{"formula": "rhombohedral Se2 Sn2 Te1", "sg": "R-3m", "xc": "ML-r²SCAN+rVV10", "ωp [eV]": 3.25}
{"formula": "tetragonal In1 Nb8 Sb1", "sg": "P4/mmm", "xc": "ML-r2SCAN", "ωp [eV]": 3.68}
{"formula": "orthorhombic In6 Sn1 Zn5", "sg": "Cmmm", "xc": "ML-r2SCAN", "ωp [eV]": 8.64}
{"formula": "tetragonal Al8 Ca2 Pd1", "sg": "P4/mmm", "xc": "ML-r2SCAN", "ωp [eV]": 4.99}